Machine-learning estimates for possibly hypothetical materials.

Within ML-r2SCAN, orthorhombic SnMg2O4 [Pbam] is found to have a static εr of 11.6.